Rough figures, taken from calculations and perturbed at random

approximate DFT-HSE06 run on β-silicon nitride, O_N–Oᵢ pair finished: transition level (-1/-3) above Ev = 5.84 eV